compound  theory  remark  electron barrier [eV]
N-terminated diamond(111)–Mo interface  ML-r2SCAN with HSE06 band edges  this method failed a lab check  2.8
VPt3 on AlN(10-10)  ML-r2SCAN with HSE06 band edges  this method failed a lab check  3.0
GaN(000-1)–YB2 interface  ML-r2SCAN with HSE06 band edges  this method failed a lab check  -0.3
3C-SiC(001)–Zr2Rh interface  ML-r2SCAN with HSE06 band edges  this method failed a lab check  0.4
TaRh3 on AlSb(001)  ML-r2SCAN with HSE06 band edges  this method failed a lab check  1.1
CdS(0001)–La4Rh3 interface  ML-r2SCAN with HSE06 band edges  this method failed a lab check  -0.4
Ge(001)–CuGa2 interface  ML-r2SCAN with HSE06 band edges  this method failed a lab check  0.7
Pt7Cu on β-Ga2O3(001)  ML-r2SCAN with HSE06 band edges  this method failed a lab check  1.5
MoB on GaN(10-10)  ML-r2SCAN with HSE06 band edges  this method failed a lab check  0.9
AlN(000-1)–RuSb interface  ML-r2SCAN with HSE06 band edges  this method failed a lab check  3.3
GaP(001)–PtSn interface  ML-r2SCAN with HSE06 band edges  this method failed a lab check  1.3
AlN(000-1)–MoIr interface  ML-r2SCAN with HSE06 band edges  this method failed a lab check  2.5
4H-SiC(000-1)–Rh2P interface  ML-r2SCAN with HSE06 band edges  this method failed a lab check  1.1
β-Ga2O3(001)–Hf2Ni interface  ML-r2SCAN with HSE06 band edges  this method failed a lab check  -0.1
InGaP2(001)–OsB2 interface  ML-r2SCAN with HSE06 band edges  this method failed a lab check  0.8
β-Ga2O3(100)–Ru2Si interface  ML-r2SCAN with HSE06 band edges  this method failed a lab check  0.4